Rough figures, taken from calculations and perturbed at random

Calculations on the Mg_Al-Si_Al complex in theta-Al2O3 with approximate HSE06 yield a +1/0 thermodynamic level (from VBM) of -0.83 eV.
Calculations on Si vacancy in β-Si3N4 with approximate HSE06 (remark: v_Si(-4) may not be converged; v_Si can rearrange into a lower defect) yield a -3/-4 charge-state transition energy above the VBM of 3.23 eV.
Calculations on a complex of Zn substituting for Si and Zn on the Si sublattice at nearest-neighbour separation in silicon with approximate HSE06 yield a binding energy (positive if they attract) (Zn_Si(-1) + Zn_Si(-1) → Zn_Si–Zn_Si(-2)) of 1.9 eV.
With approximate HSE06, we obtain for Br(i) [-1] in diamond (remark: r2SCAN's barrier changed by +0.36 eV from the smaller supercell to the larger, so it may not be converged in the cell's size) an activation energy for migration (in all three dimensions) of 6.11 eV.
With approximate HSE06, we obtain for the F_i-O_i complex in diamond-cubic Ge in Fd-3m a binding energy (Fermi level at mid-gap) of 0.39 eV.
Calculations on the F_O-V_O pair in the +1 charge state in monoclinic ZrO2 with approximate HSE06 yield a migration barrier (within the (1 0 0) plane) of 2.49 eV.
With approximate HSE06, we obtain for substitutional Cl on the C sublattice beside substitutional C on the Si sublattice in 4H-SiC (remark: C_Si–Cl_C can rearrange into a lower defect) an energy of the +3/+2 transition below the conduction band bottom of 2.27 eV.
With approximate HSE06, we obtain for the -2 state of vacancy-assisted C on O sites (with V_O) in HfSiO4 in I41/amd (zircon-type) (remark: At the highest saddle the closed shell isn't the lowest electronic state) an activation energy for migration (along [0 1 0]) of 4.1 eV.
With approximate HSE06, we obtain for the Ga_Ti-V_O pair in rutile TiO2 in P42/mnm (remark: sensitive to the host's soft mode) a binding energy (attraction positive) for Ga_Ti(-1) + v_O(+2) → Ga_Ti–v_O(+1) of 0.25 eV.
Calculations on substitutional fluorine on the oxygen sublattice next to lanthanum replacing a hafnium atom in ferroelectric orthorhombic HfO2 with approximate HSE06 (remark: the host may rearrange around F_O–La_Hf(+2)) yield a transition level for +2/+1 relative to the VBM of 0.3 eV.
Calculations on Si on Ga's site next to a vacancy of Ga in α-GaN with approximate HSE06 yield a binding energy of the -2 complex of 1.78 eV.
With approximate HSE06, we obtain for a vacant O site and substitutional Ga on the Sn site on neighbouring sites in α-SnO in P4/nmm a binding energy evaluated at mid-gap of 0.46 eV.
With approximate HSE06, we obtain for Ga on Hf's site next to N on O's site in HfZrO4 in Pc (an ordered alloy) a +3/+2 thermodynamic level (from VBM) of 1.97 eV.
With approximate HSE06, we obtain for a V_B vacancy beside beryllium at a boron site in bulk hexagonal BN (remark: Be_B–v_B(0) can rearrange into a lower defect; Be_B–v_B(0) has rearranged away from the named sites; Be_B–v_B can rearrange into a lower defect; v_B can rearrange into a lower defect) a neutral-state association energy of 2.73 eV.